compound; symmetry; case; theory; phonon frequency below which 50% of the heat is carried [cm⁻¹]
RaGeSi3O9; P-6c2; at 300 K; ML-r²SCAN; 64.6